Estimates, from a fitted model

ML-estimated melting point [K]:
PtClF = 736
AgLaP2Se6 (space group R-3) = 1099
RhTl = 1313
In<sub>3</sub>PbSi<sub>4</sub> = 685
bismuth mononitride = 1049
EuNi<sub>2</sub> = 1372
Rb2MoBr6 = 815